Estimated by a model fitted to DFT

MoS2(0001) (P63/mmc) covered by TbAs(100) (Fm-3m)
functional: ML-estimated r2SCAN+rVV10
remark: this method failed a lab check: work of separation
work of interfacial separation: 0.5 J/m²

Pm-3m PaIr3(111) on Fm-3m Cu(111)
functional: ML-estimated r2SCAN+rVV10
work of interfacial separation: 3.62 J/m²

Pb(111)/V-terminated V3Si(111) (A15 type) stack
functional: ML-estimated r2SCAN+rVV10
remark: this method has passed no lab check, and failed one on pairs that react
work of separation (WoS): 2.35 J/m²

Hf5Ge3(10-10) (P63/mcm) covered by Hf2S(10-12) (P63/mmc)
functional: ML-estimated r2SCAN+rVV10
work of interfacial separation: 3.52 J/m²

P63/mcm Hf5Ge3(0001) on Im-3m Nb(111)
functional: ML-estimated r2SCAN+rVV10
work of interfacial separation: 4.53 J/m²

K2PdCl4(201) (P4/mmm) covered by TiSi2(010) (Cmcm)
functional: ML-estimated r2SCAN+rVV10
remark: this method failed a lab check: work of separation
work of interfacial separation: 1.42 J/m²

PbTiO3(100) (P4mm) covered by Pt3Si(11-1) (C2/m)
functional: ML-estimated r2SCAN+rVV10
remark: this method failed a lab check: work of separation
work of interfacial separation: 1.45 J/m²

Zr(0001)/WO3(001) (monoclinic tungsten trioxide type) stack
functional: ML-estimated r2SCAN+rVV10
remark: this method failed a lab check: a work of adhesion's change between two substrates
work of separation (WoS): 3.44 J/m²

W2C(010) (Pbcn) covered by TiSi(210) (Pnma)
functional: ML-estimated r2SCAN+rVV10
work of interfacial separation: 4.26 J/m²

ZnTe(111)A (F-43m) covered by NbN(10-10) (P-6m2)
functional: ML-estimated r2SCAN+rVV10
remark: this method failed a lab check: work of separation
work of interfacial separation: 0.48 J/m²

CaI2(0001) (P-3m1) covered by Ni3Sn4(100) (C2/m)
functional: ML-estimated r2SCAN+rVV10
remark: this method failed a lab check: work of separation
work of interfacial separation: 0.51 J/m²

AlF3(0001) (R-3c) covered by Zn(0001) (P63/mmc)
functional: ML-estimated r2SCAN+rVV10
remark: this method failed a lab check: work of separation
work of interfacial separation: 0.23 J/m²